# A fitted model's guesses for materials that may not exist (not first-principles results)

Calculations on Sn on c-BN(001) with ML-r²SCAN with HSE06 band edges (remark: this method failed a lab check) yield an electron barrier height of 3.26 eV.
With ML-r²SCAN with HSE06 band edges, we obtain for Ti2Cu3 on GaSb(110) (remark: this method failed a lab check) an electron barrier height of 0.24 eV.
Calculations on the Sc2Sb/CdSe(0001) metal-semiconductor junction with ML-r²SCAN with HSE06 band edges (remark: this method failed a lab check) yield an electron barrier height of -0.59 eV.
With ML-r²SCAN with HSE06 band edges, we obtain for the BaSi6/CdS(10-10) metal-semiconductor junction (remark: this method failed a lab check) an electron barrier height of -0.15 eV.
Calculations on the PtSi/4H-SiC(0001) metal-semiconductor junction with ML-r²SCAN with HSE06 band edges (remark: this method failed a lab check) yield an electron barrier height of 1.83 eV.
Calculations on the TiIr/4H-SiC(0001) metal-semiconductor junction with ML-r²SCAN with HSE06 band edges (remark: this method failed a lab check) yield an electron barrier height of 1.22 eV.
Calculations on the HfGe/AlGaN2(10-10) metal-semiconductor junction with ML-r²SCAN with HSE06 band edges (remark: this method failed a lab check) yield an electron barrier height of 1.47 eV.
Calculations on the ScGa2/GaN(000-1) metal-semiconductor junction with ML-r²SCAN with HSE06 band edges (remark: this method failed a lab check) yield an electron barrier height of 0.51 eV.
With ML-r²SCAN with HSE06 band edges, we obtain for the AuAl2/GaAs(110) metal-semiconductor junction (remark: this method failed a lab check) an electron barrier height of 0.73 eV.
With ML-r²SCAN with HSE06 band edges, we obtain for the Nb2Se3/GaAs(100) metal-semiconductor junction (remark: this method failed a lab check) an electron barrier height of 0.84 eV.
With ML-r²SCAN with HSE06 band edges, we obtain for the Rh2Si/F-terminated diamond(110) metal-semiconductor junction (remark: this method failed a lab check) an electron barrier height of 0.96 eV.
Calculations on the ScNi2Ga/Ga2AsSb(001) metal-semiconductor junction with ML-r²SCAN with HSE06 band edges (remark: this method failed a lab check) yield an electron barrier height of -0.14 eV.
Calculations on Zr2Ag on β-Ga2O3(-201) with ML-r²SCAN with HSE06 band edges (remark: this method failed a lab check) yield an electron barrier height of -0.28 eV.
Calculations on RuGa on Si(001), with segregated C with ML-r²SCAN with HSE06 band edges (remark: this method failed a lab check) yield an electron barrier height of 0.68 eV.
Calculations on RhGe on O-terminated diamond(110) with ML-r²SCAN with HSE06 band edges (remark: this method failed a lab check) yield an electron barrier height of 3.81 eV.
Calculations on the Pd5In3/CdZnTe2(001) metal-semiconductor junction with ML-r²SCAN with HSE06 band edges (remark: this method failed a lab check) yield an electron barrier height of 0.65 eV.
With ML-r²SCAN with HSE06 band edges, we obtain for the Ni3Sn4/CdZnTe2(110) metal-semiconductor junction (remark: this method failed a lab check) an electron barrier height of 0.70 eV.
Calculations on the V3Rh/InAlP2(001) metal-semiconductor junction with ML-r²SCAN with HSE06 band edges (remark: this method failed a lab check) yield an electron barrier height of 1.06 eV.
Calculations on the Ti2Ga3/Si(111) metal-semiconductor junction with ML-r²SCAN with HSE06 band edges (remark: this method failed a lab check) yield an electron barrier height of 0.36 eV.
Calculations on the LaGa2/AlN(10-10) metal-semiconductor junction with ML-r²SCAN with HSE06 band edges (remark: this method failed a lab check) yield an electron barrier height of 2.50 eV.
Calculations on the ZrIr3/diamond(100) metal-semiconductor junction with ML-r²SCAN with HSE06 band edges (remark: this method failed a lab check) yield an electron barrier height of 4.30 eV.
Calculations on the BeCu/ZnO(10-10) metal-semiconductor junction with ML-r²SCAN with HSE06 band edges (remark: this method failed a lab check) yield an electron barrier height of -0.22 eV.
With ML-r²SCAN with HSE06 band edges, we obtain for the TiNi3/SiGe(110) metal-semiconductor junction (remark: this method failed a lab check) an electron barrier height of 0.63 eV.
With ML-r²SCAN with HSE06 band edges, we obtain for YSe on H-terminated diamond(001) (remark: this method failed a lab check) an electron barrier height of 4.34 eV.